Learned estimates of DFT results for real and hypothetical materials (not calculations).

When the (10-10) facet of MgAl2C2 (P-3m1) (from the bulk band edges) is calculated with ML-HSE06, the ionization potential is 3.5 eV.
When Bi on a lattice site in Se (P3121) (under the most favorable growth conditions for the defect) is calculated with ML-r2SCAN+rVV10 with HSE06 band edges (remark: further charges may be stable), the defect formation energy with EF halfway between the VBM and CBM is 1.1 eV.
When the (10-1) facet of Cs6CdHg2Te6 (P-1) is calculated with an ML model of the study of adsorption in HSE06+D4 (starting from r2SCAN+rVV10's structures), the adsorption energy of hydrogen from HSE06 with the D4 dispersion correction is 1.0 eV.
We ran ML-r2SCAN+rVV10 on ReO3(110) covered by Ca(111) (remark: this method failed a lab check) and found that its ideal work of separation is 4.0 J/m².
We ran ML-r2SCAN+rVV10 on C14H12CuN6NiO2 (C2/c) and found that its estimated VBM–CBM gap is 1.5 eV.
We ran ML-r2SCANh on Ca4Al6O12(SO4) (I-43m) and found that its estimated VBM–CBM gap is 6.0 eV.
We ran ML-r2SCAN on FeAl3 (P4/mmm) and found that its unscreened plasma frequency ωp from the r²SCAN functional is 3.0 eV.
When Fm-3m NdSe(100) on P42/mnm MgF2(100) is calculated with ML-r2SCAN+rVV10 (remark: this method failed a lab check), the ideal work of separation is 0.5 J/m².